CrCs5Cl8 [Cmmm, orthorhombic] (for T = 300 K) was studied in ML-r²SCAN+U+rVV10, where its lattice contribution to thermal conductivity in the isotopically pure limit equals 0.5 W/(m·K).
Be3Ac4O9 [R3, rhombohedral] (for T = 300 K) was studied in ML-r²SCAN, where its lattice contribution to thermal conductivity in the isotopically pure limit equals 1.3 W/(m·K).